By comparison, the ML-estimated static dielectric constant of DyCr0.25Sm0.75O3 (dysprosium chromium samarium oxide) is 18.7.